Within ML-r²SCAN, Pt2Ir7Al14Eu3 [P4/mmm] is found to have a Drude plasma frequency of 2.93 eV. In3Ir2Hf3 [P-62m] was studied in ML-r²SCAN, where its Drude plasma frequency equals 3.55 eV. Ru6Mo2B [Fm-3m] was studied in ML-r²SCAN, where its Drude plasma frequency equals 5.31 eV. Within ML-r²SCAN, ZrNbAs [I4/mmm] is found to have a Drude plasma frequency of 4.11 eV. Mg3Sc3Al5GaCu8 [Cmmm] was studied in ML-r²SCAN, where its Drude plasma frequency equals 4.16 eV. Ga2Cu4Ti3 [C2/m] was studied in ML-r²SCAN, where its Drude plasma frequency equals 3.17 eV. MgGaIn2 [Pmmm] was studied in ML-r²SCAN, where its Drude plasma frequency equals 9.18 eV. Within ML-r²SCAN, Pd6Ir6ThLa4 [I-4m2] is found to have a Drude plasma frequency of 2.74 eV. Ga3Cd8Hf8B8C4 [R-3m] was studied in ML-r²SCAN, where its Drude plasma frequency equals 3.65 eV. Within ML-r²SCAN, MgZn2Al [P4/mmm] is found to have a Drude plasma frequency of 9.52 eV. Bi2Sc7Y3As3 [Cc] was studied in ML-r²SCAN, where its Drude plasma frequency equals 1.37 eV. Within ML-r²SCAN, Zn2NiMg2 [C2/c] is found to have a Drude plasma frequency of 5.09 eV. Within ML-r²SCAN, Au3Ga6VNb6Mg7 [I4/mmm] is found to have a Drude plasma frequency of 3.12 eV. Within ML-r²SCAN, AlTa4Zr2Sb4 [R-3m] is found to have a Drude plasma frequency of 2.66 eV. Within ML-r²SCAN, Mg6Au5In [Immm] is found to have a Drude plasma frequency of 7.58 eV. Pd6BTe2 [I4mm] was studied in ML-r²SCAN, where its Drude plasma frequency equals 3.58 eV. Within ML-r²SCAN, Pb2Zr5B8 [P-6m2] is found to have a Drude plasma frequency of 3.73 eV. Ga2Zr2Y [P4/mbm] was studied in ML-r²SCAN, where its Drude plasma frequency equals 2.87 eV. Ir2SnYLi [R-3] was studied in ML-r²SCAN, where its Drude plasma frequency equals 2.56 eV. CrV3Ti2 [R-3m] was studied in ML-r²SCAN, where its Drude plasma frequency equals 3.45 eV. Within ML-r²SCAN, AlInY [P-6m2] is found to have a Drude plasma frequency of 4.47 eV. Within ML-r²SCAN, In8SiGeAu10 [P-6m2] is found to have a Drude plasma frequency of 5.49 eV. Within ML-r2SCAN+rVV10, AlInNi4Sb5Ru2 [P1] is found to have a Drude plasma frequency of 2.51 eV. Within ML-r2SCAN+rVV10, La2SrGeN [P4/mmm] is found to have a Drude plasma frequency of 3.36 eV.